A neutral selenium monovacancy (V_Se) in Rb2Ag2ThSe4 (C2/m) (under selenium-rich conditions) was studied in ML-r²SCAN+rVV10, where its E_form equals 2.74 eV.
A neutral scandium monovacancy (V_Sc) in YSc2Ag (Immm) (under scandium-rich conditions) was studied in ML-DFT (r2SCAN), where its E_form equals 1.67 eV.
A neutral Au vacancy in Au4Bi3Sb (Pm-3m) (Au-rich) was studied in ML-DFT (r2SCAN), where its E_form equals 0.20 eV.
Within ML-DFT (r2SCAN), a neutral selenium monovacancy (V_Se) in Cu2BeSiSe4 (I-4) (under selenium-rich conditions) is found to have an E_form of 2.86 eV.
Within ML-DFT (r2SCAN), a neutral platinum monovacancy (V_Pt) in Tb3ZrSb4Pt2 (P-3m1) (under platinum-rich conditions) is found to have an E_form of 1.60 eV.
A neutral copper monovacancy (V_Cu) in In18Ga4Cu5Ag27Au6 (P-6m2) (under copper-rich conditions) was studied in ML-DFT (r2SCAN), where its E_form equals 0.08 eV.
A neutral Ba vacancy in Ba2Fe2GeO7 (P21) (Ba-rich) was studied in ML-DFT (r2SCAN), where its E_form equals 9.48 eV.
Within ML-DFT (r2SCAN), a neutral potassium monovacancy (V_K) in K7Au3O2 (I4/mmm) (under potassium-rich conditions) is found to have an E_form of 1.47 eV.
A neutral oxygen monovacancy (V_O) in KPb11RuNb3O16 (P1) (under oxygen-rich conditions) was studied in ML-DFT (r2SCAN), where its E_form equals 3.81 eV.
A neutral Sb vacancy in SbTe14Pd12 (P1) (Sb-rich) was studied in ML-DFT (r2SCAN), where its E_form equals 1.21 eV.
A neutral silver monovacancy (V_Ag) in Ag2MnInSe4 (I-42m) (under silver-rich conditions) was studied in ML-r²SCAN+rVV10, where its E_form equals 0.88 eV.
A neutral oxygen monovacancy (V_O) in CaZnSiO4 (Pnma) (under oxygen-rich conditions) was studied in ML-r²SCAN+rVV10, where its E_form equals 5.63 eV.
Within ML-DFT (r2SCAN), a neutral lithium monovacancy (V_Li) in Li4RaAs2 (R-3m) (under lithium-rich conditions) is found to have an E_form of 1.72 eV.
A neutral zinc monovacancy (V_Zn) in ordered Ho2Zn6Si1.5Ge1.5 (P-3m1) (under zinc-rich conditions) was studied in ML-DFT (r2SCAN), where its E_form equals 0.10 eV.
A neutral oxygen monovacancy (V_O) in BaCa2O3 (C2/m) (under oxygen-rich conditions) was studied in ML-hybrid DFT (HSE06), where its E_form equals 6.33 eV.
Within ML-DFT (r2SCAN), a neutral V vacancy in LiVSe2 (P-3m1) (V-rich) is found to have an E_form of 3.32 eV.
Within ML-DFT (r2SCAN), a neutral scandium monovacancy (V_Sc) in Sc2Ni2Nb3 (Cmcm) (under scandium-rich conditions) is found to have an E_form of 3.00 eV.
Within ML-DFT (r2SCAN), a neutral Mg vacancy in Mg3V2S8 (Cmce) (Mg-rich) is found to have an E_form of 5.31 eV.
A neutral Ca vacancy in BaSr10Ca6 (P-31m) (Ca-rich) was studied in ML-DFT (r2SCAN), where its E_form equals 0.74 eV.
A neutral zinc monovacancy (V_Zn) in spinel zinc thioaluminate (under zinc-rich conditions) was studied in ML-DFT (r2SCAN), where its E_form equals 4.53 eV.
A neutral selenium monovacancy (V_Se) in Tl2Pt5Se6 (P2_1/c) (under selenium-rich conditions) was studied in ML-DFT (r2SCAN), where its E_form equals 2.59 eV.
A neutral sulfur monovacancy (V_S) in AgMgAlS3 (Cc) (under sulfur-rich conditions) was studied in ML-DFT (r2SCAN), where its E_form equals 3.09 eV.
Within ML-DFT (r2SCAN), a neutral gold monovacancy (V_Au) in Cu7Au4 (P3_121) (under gold-rich conditions) is found to have an E_form of 0.98 eV.
A neutral Y vacancy in Sb(YF4)F4 (Cmcm) (Y-rich) was studied in ML-r²SCAN+rVV10, where its E_form equals 16.49 eV.
Within ML-r²SCANh, a neutral nitrogen monovacancy (V_N) in C7H3N3O4 (Pbcn) (under nitrogen-rich conditions) is found to have an E_form of 1.36 eV.
A neutral vanadium monovacancy (v_V) in V3Ge (Pm-3n) (under vanadium-rich conditions) was studied in ML-DFT (r2SCAN), where its E_form equals 2.13 eV.
Within ML-DFT (r2SCAN), a neutral magnesium monovacancy (V_Mg) in MgAg4Al2 (R-3m) (under magnesium-rich conditions) is found to have an E_form of 0.88 eV.
A neutral silver monovacancy (V_Ag) in Cs3AgSe2 (R-3c) (under silver-rich conditions) was studied in ML-r²SCAN+rVV10, where its E_form equals 1.28 eV.
A neutral yttrium monovacancy (V_Y) in Y2LiIr2 (P4/mbm) (under yttrium-rich conditions) was studied in ML-DFT (r2SCAN), where its E_form equals 3.77 eV.
Within ML-r²SCAN+rVV10, a neutral sulfur monovacancy (V_S) in AgCo2S4 (Fd-3m) (under sulfur-rich conditions) is found to have an E_form of 1.78 eV.
Within ML-DFT (r2SCAN), a neutral sulfur monovacancy (V_S) in Bi2CuAlS5 (Pnma) (under sulfur-rich conditions) is found to have an E_form of 2.07 eV.
A neutral selenium monovacancy (V_Se) in Sc6TeSe2 (P2_1/c) (under selenium-rich conditions) was studied in ML-r²SCAN+rVV10, where its E_form equals 4.44 eV.